Estimates, from a fitted model

Columns: ML-estimated bulk modulus [GPa]; ML-estimated Young's modulus [GPa]; ML-estimated highest zone-center phonon frequency [cm⁻¹]; ML-estimated Debye temperature [K]; ML-estimated atomic volume Ω [Å^3]
Fe2Se3 is 34.4, 46.9, 280, 214, 18.20
ZnRb2SO5 is 36.8, 45.6, 1200, 276, 16.24
Nd0.94Lu0.06H3O3 is 67, 72, 3500, 374, 9.46
Ga0.5Al3.5C3 is 166, 256, 840, 739, 11.56
Ba4.85Y0.15Si3 is 27.4, 36.3, 270, 176, 36.6
IrEr4Eu is 49.1, 60, 150, 162, 29.1
MnH2WO5 is 54, 62, 2300, 313, 11.28
CeP4W is 128, 191, 440, 397, 17.68
Fe0.8Mn0.2 is 140, 208, 300, 439, 12.05
AgNa2K6As3 is 20.0, 25.4, 220, 205, 31.0
Ir0.17Os0.83 is 392, 641, 210, 457, 13.97
NdO3Y is 149, 184, 610, 445, 14.72
EuFe2N2 is 93, 170, 600, 387, 12.93
As4Ni2Sr is 81, 91, 260, 273, 19.27
Al4SiN4 is 185, 288, 830, 881, 11.29
B0.9Mn0.1N is 149, 236, 1500, 851, 9.62
Pb3Ru3Co2Cr4O17 is 129, 141, 750, 365, 11.51
V2Ti is 138, 82, 300, 293, 15.28
Mn3Sn7 is 60, 92, 190, 254, 20.7
Zr0.1Nb0.9N is 294, 429, 640, 568, 10.91
Bi2SI is 36.0, 31.0, 230, 130, 32.7
Fe2Mn4Sb4O15 is 150, 161, 740, 463, 11.78
Zn2CdLiF7 is 78, 79, 590, 356, 11.79
Hf3SnS8 is 40.9, 63, 350, 233, 22.3
Pd3O2 is 173, 105, 540, 286, 12.48
Rh0.37Pd0.63Te2 (P-3m1) is 63, 73, 200, 207, 23.9
Cu2.8Co0.2N0.98O0.05 (Pm-3m) is 128, 99, 640, 296, 12.87
CoAl5Ce is 98, 165, 390, 455, 17.77
Hf2CoSi2Ir5 is 262, 299, 380, 317, 14.56
CaGd0.75Nd0.25AlO4 is 156, 219, 740, 557, 11.82
MgMnB2O6 is 154, 232, 1200, 734, 8.84
ReCrBa2O6 is 160, 202, 730, 421, 12.95